Estimated by a model fitted to DFT

estimated r²SCAN predicts that V_Co-mediated S_Co diffusion in cobalt disilicide (Fm-3m, #225) (fluorite-type) has a migration barrier of 2.88 eV.

ML-estimated r²SCAN gives Bi migration by the interstitial mechanism in GeO2 (P3121) (α-quartz, charge +1) a migration barrier of 0.86 eV.

ML-estimated HSE gives interstitial molybdenum (Mo_i) diffusion in tungsten diselenide (P6_3/mmc, #194) (bulk 2H, 3+ charge state) a migration barrier of 1.65 eV.

ML-estimated HSE gives interstitial palladium (Pd_i) diffusion in SiGe (F-43m, #216) (ordered zinc-blende, 1+ charge state) a migration barrier of 0.34 eV.

ML-estimated r²SCAN predicts that B migration by the interstitial mechanism in HfSiO4 (I41/amd) (zircon-type, charge +1) has a migration barrier of 1.25 eV.

ML-r²SCAN predicts that La migration by the interstitial mechanism in CdTe (F-43m) (zinc-blende, charge +3) has a migration barrier of 1.13 eV.

ML-r²SCAN gives interstitial tungsten (W_i) diffusion in lithium tantalate (R3c, #161) (rhombohedral, neutral charge state) a migration barrier of 1.78 eV.

surrogate r²SCAN predicts that interstitial vanadium diffusion in calcium fluoride (Fm-3m, #225) (fluorite-type, 3+ charge state) has a migration barrier of 2.18 eV.

ML-r²SCAN gives interstitial bismuth (Bi_i) diffusion in disilicon dinitride oxide (Cmc2_1, #36) (orthorhombic, 3+ charge state) a migration barrier of 1.29 eV.

ML-estimated r²SCAN gives interstitial potassium (K_i) diffusion in tin monoxide (P4/nmm, #129) (tetragonal, 1+ charge state) a migration barrier of 0.53 eV.

ML-predicted HSE gives interstitial tin (Sn_i) diffusion in gallium oxide (C2/m, #12) (β-phase, neutral charge state) a migration barrier of 0.62 eV.

ML-predicted HSE gives interstitial hydrogen (H_i) diffusion in molybdenum disulfide (P6_3/mmc, #194) (bulk 2H, 1- charge state) a migration barrier of 0.56 eV.